Surrogate-model predictions

With ML-HSE06 hybrid DFT, we obtain for a tungsten-on-hafnium substitution adjacent to a silver-on-hafnium substitution in monoclinic hafnium dioxide in P2$_{1}$/c (remark: shallow levels aren't counted) a (-1/-2) double acceptor level above the valence band of 3.57 eV.